Predictions of a model fitted to DFT for materials that may not exist (not simulated directly).

Q: What does ML-HSE06 give for interstitial Se in CaSi2Se5 (Pbam) (remark: further charges may be stable)?
A: The acceptor ionization energy (0/−) is 1.79 eV.

Task: estimate the ML-r²SCAN with HSE06 band edges result for Fe_Ca in Ca2Mg2GeSi (P4mm) (remark: further charges may be stable).
Answer: acceptor ionization energy (0/−) 0.30 eV

Q: What does ML-HSE06 give for Li_Cd in CdTe (P63mc) (remark: further charges may be stable)?
A: The acceptor ionization energy (0/−) is 0.07 eV.

Task: estimate the ML-r²SCAN+rVV10 with HSE06 band edges result for Sc on S's site in CsZnScS3 (Cmcm) (remark: further charges may be stable).
Answer: acceptor ionization energy (0/−) 2.50 eV

Task: estimate the ML-DD-RSH-CAM result for Te vacancy in Ag2In2TeS3 (C2) (remark: further charges may be stable).
Answer: acceptor ionization energy (0/−) 1.50 eV

Q: What does ML-HSE06 give for P vacancy in Na2CuP (Cmcm) (remark: further charges may be stable)?
A: The acceptor ionization energy (0/−) is 1.45 eV.

Task: estimate the ML-r²SCAN with HSE06 band edges result for Sb_Ge in Li2BaGeO4 (I-42m) (remark: further charges may be stable).
Answer: acceptor ionization energy (0/−) 4.16 eV

Q: What does ML-HSE06 give for Vac_H in AgVO3·H2O (Pnma) (remark: further charges may be stable)?
A: The acceptor ionization energy (0/−) is 1.17 eV.

Q: What does ML-r²SCAN+rVV10 with HSE06 band edges give for P_Te in sulvanite-type Cu3TaTe4 (remark: further charges may be stable)?
A: The acceptor ionization energy (0/−) is 0.17 eV.

Task: estimate the ML-HSE06 result for Li_Hg in HgIn4Sb4Te (R3m) (remark: further charges may be stable).
Answer: acceptor ionization energy (0/−) 0.01 eV

Q: What does ML-r²SCAN with HSE06 band edges give for Co_Zn in Rb2ZnH4 (Pnma) (remark: further charges may be stable)?
A: The acceptor ionization energy (0/−) is 4.06 eV.

Q: What does ML-HSE06 give for Co_S in SnS2 (R-3m) (remark: further charges may be stable)?
A: The acceptor ionization energy (0/−) is 1.81 eV.